# Learned estimates of DFT results for materials that may not exist

* CaRhBi in P2<sub>1</sub>/c: ML-r²SCAN+rVV10 E<sub>f</sub> -0.6 eV per atom